Surrogate-model predictions for known or invented materials (not calculations)

We ran ML-r²SCAN with HSE06 band edges on a cadmium vacancy defect in Ag2CdS4Sn (space group Pmn21) (under the most favorable growth conditions for the defect) (remark: further charges may be stable) and found that its formation energy with the Fermi level at midgap is 1.48 eV.
When hafnium on the sulfur site in Hf3NiS6 (space group R3) (under the most favorable growth conditions for the defect) is calculated with ML-r²SCAN+rVV10 with HSE06 band edges (remark: further charges may be stable), the formation energy with the Fermi level at midgap is 4.35 eV.
We ran ML-r²SCAN+rVV10 with HSE06 band edges on a sodium atom occupying a cadmium lattice site in hexagonal cesium cadmium bromide (under the most favorable growth conditions for the defect) (remark: further charges may be stable) and found that its formation energy with the Fermi level at midgap is 0.12 eV.
When a lanthanum atom occupying a barium lattice site in B2BaHfO6 (space group R-3c) (under the most favorable growth conditions for the defect) is calculated with ML-r²SCAN with HSE06 band edges (remark: further charges may be stable), the formation energy with the Fermi level at midgap is -0.11 eV.
We ran ML-r²SCAN with HSE06 band edges on a sulfur vacancy defect in Ag2AsCuS4 (space group I-4) (under the most favorable growth conditions for the defect) (remark: further charges may be stable) and found that its formation energy with the Fermi level at midgap is 0.72 eV.
We ran ML-r²SCAN+rVV10 with HSE06 band edges on K on Ba's site in BaCaCdP2 (space group Cmc21) (in the growth that favours it most) (remark: further charges may be stable) and found that its formation energy with the Fermi level at midgap is 0.18 eV.
We ran an ML model of the study of a defect (r²SCAN, against HSE06's band edges) on an interstitial hydrogen atom in Al2Ge2O7 (space group C2/c) (remark: further charges may be stable) and found that its energy of formation of the defect with the Fermi energy at the gap centre, in the growth limit that favours it is 0.42 eV.
We ran ML-r²SCAN with HSE06 band edges on the oxygen self-interstitial in GaInO6Te (space group P42nm) (under the most favorable growth conditions for the defect) (remark: further charges may be stable) and found that its formation energy with the Fermi level at midgap is 3.73 eV.
We ran ML-r²SCAN with HSE06 band edges on interstitial La in Li2La10Si10N22O3 (space group P-1) (in the growth that favours it most) (remark: further charges may be stable) and found that its formation energy with the Fermi level at midgap is 4.63 eV.
When Ta on Ag's site in Ag3AuSeS (space group I213) (in the growth that favours it most) is calculated with ML-r²SCAN with HSE06 band edges (remark: further charges may be stable), the formation energy with the Fermi level at midgap is 2.94 eV.
We ran ML-r²SCAN+rVV10 with HSE06 band edges on Bi on Ge's site in Ge2SeS (space group Pmc21) (in the growth that favours it most) (remark: further charges may be stable) and found that its formation energy with the Fermi level at midgap is 0.81 eV.
When an antimony atom occupying an oxygen lattice site in Gd3O6Sc (space group Cmc21) (under the most favorable growth conditions for the defect) is calculated with ML-r²SCAN with HSE06 band edges (remark: further charges may be stable), the formation energy with the Fermi level at midgap is 3.50 eV.
We ran an ML model of the study of a defect (r²SCAN+rVV10, against HSE06's band edges) on an interstitial hydrogen atom in ordered Mg0.25Hg0.25Zn0.5Se (space group I-42m) (remark: further charges may be stable) and found that its energy of formation of the defect with the Fermi energy at the gap centre, in the growth limit that favours it is 1.43 eV.
We ran ML-r²SCAN with HSE06 band edges on the oxygen self-interstitial in O9W2Zn3 (space group P21/m) (under the most favorable growth conditions for the defect) (remark: further charges may be stable) and found that its formation energy with the Fermi level at midgap is 2.17 eV.
When N on O's site in Y2AgAuO4 (space group P-6m2) is calculated with an ML model of the study of a defect (r²SCAN, against HSE06's band edges, with one trapped carrier's self-interaction removed) (remark: further charges may be stable), the energy of formation of the defect with the Fermi energy at the gap centre, in the growth limit that favours it is 4.63 eV.
We ran ML-r²SCAN with HSE06 band edges on an aluminum atom occupying a magnesium lattice site in ordered Mg0.125Cd0.875O (space group P3m1) (under the most favorable growth conditions for the defect) (remark: further charges may be stable) and found that its formation energy with the Fermi level at midgap is -1.53 eV.